Machine-learning estimates, not calculations

Crystal	System	Method	Remark	Ε(0/-2) above the valence band maximum [eV]
m-HfO2	extra, interstitial Cu atom next to an extra, interstitial Li atom	ML-estimated HSE06	shallow levels aren't counted	5.6